Learned estimates of DFT results

Within ML-r2SCAN and HSE06, CuSc2(P2O7)2 (P2_1/c) is found to have an εs of 7.1. cubic PbTiO3 (110) on a LaBO3 (011) substrate was studied in ML-r2SCAN+rVV10 with HSE06 band edges, where its valence-band offset (PbTiO3 minus LaBO3) equals 1.07 eV. The (201) surface of Y9AlGa6Fe5 (Cmmm) was studied in ML-r²SCAN, where its work function equals 3.43 eV. Within ML-r²SCAN, a-HfO2 covered by PdZr (remark: a learned potential made the glass) is found to have a W_sep (unrelaxed) of 3.15 J m⁻². The (041) surface of lanthanum indium antimonide (La2InSb) (Cmcm) was studied in ML-r²SCAN, where its γ_surf equals 0.73 J m⁻². Within ML-r²SCAN, the La-Mg-Ti-Zn compound La2Mg11Ti2Zn11 (Amm2) is found to have a plasma energy of 2.39 eV. ZnAlAsTe (Pmn2_1) was studied in ML-r2SCAN+rVV10, where its ΔHf equals -0.53 eV/atom. Within ML-r2SCAN with HSE06 band edges, YIr2 on top of CdS (0001) (remark: this method failed a lab check) is found to have a Schottky barrier Φn of -0.40 eV.